These calculated values have been blurred a little, so none is exact.

Within the approximate r2SCAN+rVV10 approximation, the work of separation for rhombohedral BaNiF6(11-20)/orthorhombic CsCuO(110) takes the value about 0.8 J/m².
Q: What is the approximate r2SCAN+rVV10 work of separation for Fd-3m La2Hf2O7(110) on F-43m SiC(110)? A: 1.28 J/m².
The approximate r2SCAN+rVV10 value of the work of separation for α2-Ti3Al(0001)/rhombohedral Sb2Te2Se(0001) (remark: this method failed a lab check: work of separation) is 1.48 J/m².
Note on cubic LaNi2(100)/tetragonal ZrO2(001) (remark: this method failed a lab check: work of separation): work of separation with approximate r2SCAN+rVV10 is about 1.45 J/m².
In approximate r2SCAN+rVV10, the work of separation associated with trigonal Sm2O2S(0001)/cubic SiC2N4(110) is 0.18 J/m².
The work of separation obtained with approximate r2SCAN+rVV10 for P-6m2 MoP(10-11) on I-42d CuAlS2(101) (remark: this method failed a lab check: work of separation) is about 1.45 J/m².
The predicted work of separation for tetragonal PrOBr(001)/tetragonal Sr4P2O(001), using approximate r2SCAN+rVV10, is 0.1 J/m².
Entry for tetragonal ZrAl3(001)/tetragonal KN3(112) (remark: this method failed a lab check: work of separation): approximate r2SCAN+rVV10 work of separation = about 0.3 J/m².
